Surrogate-model predictions

tetragonal TaP(101) covered by cubic Li(100)
functional: estimated r2SCAN+rVV10
work of separation: 2.59 J m⁻²

cubic ZrRh₃(100) covered by cubic TbHg(100)
functional: estimated r2SCAN+rVV10
work of separation: 4.06 J m⁻²